Surrogate-model predictions

* Fm-3m TmN(100) on P-3m1 La2O2Se(01-11): estimated r²SCAN+rVV10 interface separation energy 0.81 J/m²
* Fm-3m PbSe(100) on Pm-3m RbCaF3(110): estimated r²SCAN+rVV10 interface separation energy 0.46 J/m²
* F-43m ZnTe(111)B on I-42d CuPN2(100): estimated r²SCAN+rVV10 interface separation energy 1.37 J/m²
* film of Ni2Si(100) on NbP(001): estimated r²SCAN+rVV10 interface separation energy 4.46 J/m²
* film of Ca4As2O(001) on AlSb(100): estimated r²SCAN+rVV10 interface separation energy 1.02 J/m²
* P63/mcm Y5Si3(10-10) on Pm-3m YAg(110): estimated r²SCAN+rVV10 interface separation energy 2.43 J/m²
* film of LaZn(110) on SrN2O6(100): estimated r²SCAN+rVV10 (remark: this method failed a lab check: work of separation) interface separation energy 1 J/m²
* Pm-3m LaCd(110) on Pm-3m YPd3(110): estimated r²SCAN+rVV10 interface separation energy 3.51 J/m²
* I4/mmm NbPd3(112) on P63mc MoN(11-20): estimated r²SCAN+rVV10 interface separation energy 4.01 J/m²
* film of PtGe2(010) on NbAu2(10-11): estimated r²SCAN+rVV10 interface separation energy 2.5 J/m²